# Learned estimates of DFT results for known or invented materials

When Pd(111) deposited on KMgF3(110) is calculated with ML-r2SCAN+rVV10 with HSE06 band edges, the electron barrier is 4.14 eV. We ran ML-r2SCAN+rVV10 with HSE06 band edges on Cr(110) deposited on CeO2(110) and found that its electron barrier is 0.51 eV. We ran ML-r2SCAN+rVV10 with HSE06 band edges on Pd(111) deposited on KBr(110) and found that its electron barrier is 2.54 eV. We ran ML-r2SCAN+rVV10 with HSE06 band edges on Sn(100) deposited on CaF2(111) and found that its electron barrier is 3.91 eV. When NiAl(110) deposited on HfGeO4(112) is calculated with ML-r2SCAN+rVV10 with HSE06 band edges, the electron barrier is 2.50 eV. When Tl(0001) on Si2N2O(110) (sinoite structure) is calculated with ML-r2SCAN+rVV10 with HSE06 band edges, the electron barrier is 4.13 eV. We ran ML-r2SCAN+rVV10 with HSE06 band edges on Ti(0001) on TiO2(101) (anatase structure) and found that its electron barrier is 0.04 eV. When Sn(100) deposited on TiO2-terminated BaTiO3(001) is calculated with ML-r2SCAN+rVV10 with HSE06 band edges, the electron barrier is -0.04 eV.